Read every value below as a machine-learned estimate of what the stated method would give, not as a calculation or measurement. Some random noise has been added.

In this work, the segregation energy (minimum dopant energy over interface sites minus its energy within the semiconductor) for one F atom in an interstitial position at the junction of HfH₂ and Si(001) (remark: an idealized interface) at the ML-estimated DFT (r2SCAN) level is about -1.2 eV.
Property: interfacial work of separation (both surfaces relaxed, impurity retained by the one that binds it more strongly); system: an interface holding an amount of Ti equivalent to 2/3 ML between Cu(001) and SnO(001) (litharge structure) (remark: not checked against measurements); ML-estimated DFT (r2SCAN) value: 1.80 J/m².
ML-estimated r2SCAN+rVV10 predicts the impurity-modified work of separation for Pt(111) on CaF₂(111) (fluorite structure) with a sheet density of 1.3e15 C atoms per cm² between them (remark: this method failed a lab check: a work of adhesion's change between two substrates) to be 0.5 J/m².
Within ML-estimated DFT (r2SCAN), the dopant segregation energy for a single Mg atom replacing Si at the boundary between Si(111) and a film of Hf₅Si₃ (remark: an idealized interface) comes to -2.1 eV.
For the NiAl(110)/NiSi(111) (MnP structure) interface after the addition of 7.0 atoms/nm² of O (remark: not checked against measurements), the ML-estimated DFT (r2SCAN) relaxed separation work (lower of the values for leaving the impurity on the film or on the substrate) is 1.1 J/m².
The work of separation (relaxed, with the impurity staying on whichever surface gives the lower energy) obtained with ML-estimated DFT (r2SCAN) for the W(110)/WSi₂(110) (molybdenum disilicide structure) interface with N at a coverage of 0.95 ML (remark: not checked against measurements) is 2.0 J/m².
At the ML-estimated DFT (r2SCAN) level, the relaxed film-substrate work of separation for a layer of Cu(111) on a substrate of Sr₂TiO₄(001) (K2NiF4 structure) with 13.3 Cr atoms per square nanometre sandwiched between them (remark: not checked against measurements) is about 1.4 J/m².
Estimated interstitial trapping energy for a vacancy with three Ge on neighbouring lattice sites in diamond cubic Si (Fd-3m) after capturing an interstitial Ni atom (remark: all defects neutral) (ML-estimated hybrid DFT (HSE06)): about 3.26 eV.
For one C atom in an interstitial position at the boundary between Si(111) and a film of Mg (remark: an idealized interface), the bulk-to-interface transfer energy (dopant energy at the best interface site minus that in the semiconductor) at the ML-estimated DFT (r2SCAN) level of theory is -2.2 eV.
The predicted work of separation after relaxation for an overlayer of Sb(0001) on S-terminated Ti₂SC(0001) (211 MAX structure) with an amount of H equivalent to 0.86 ML at the buried interface (remark: this method has passed no lab check, and failed one on pairs that react), using ML-estimated r2SCAN+rVV10, is 0.4 J/m².
For the relaxed separation energy per unit area for Au(111) in contact with Ta-terminated Ta₂N(0001) (ε-Fe2N structure) across an interface containing 1.3e15 Cl atoms per square centimetre (remark: this method has passed no lab check, and failed one on pairs that react), the ML-estimated r2SCAN+rVV10 value is 0.5 J/m².
Applied to the N-Ta pair (N_O–Ta_La) in hexagonal La₂O₃ (P3̄m1), ML-estimated hybrid DFT (HSE06) gives the binding energy (positive if they attract) (between neutral defects) as 3.9 eV.
In ML-estimated hybrid DFT (HSE06), the complex binding energy (positive means attraction) for neutral pair from neutral constituents associated with Sb on Ge's site next to interstitial Ta in zinc-blende SiGe (F-43m, an ordered alloy) is about 0.48 eV.
ML-estimated DFT (r2SCAN) predicts the relaxed work of separation (impurity left on the energetically preferred surface) for Au(001) bonded to IrO₂(100) (rutile structure) with Al at an areal density of 9.4 nm^-2 in between (remark: not checked against measurements) to be 2.0 J/m².
Question: For a single Fe interstitial placed at the VSi₂-on-Ge(001) interface (remark: an idealized interface), what is the best-site segregation energy (interface minus semiconductor interior) in ML-estimated DFT (r2SCAN)? Answer: -3.4 eV.
Next is Rh(001) in contact with La₂SiO₅(1̄01) (X1 oxyorthosilicate structure) across an interface containing Ti at a coverage of 0.55 ML (remark: not checked against measurements), where ML-estimated DFT (r2SCAN) puts the relaxed separation work (lower of the values for leaving the impurity on the film or on the substrate) at about 1.4 J/m².
For a system consisting of a vacancy of N next to interstitial Hf in BN (F-43m), the ML-estimated hybrid DFT (HSE06) binding energy Eb (neutral defects, energy released on pairing) is 6.5 eV.
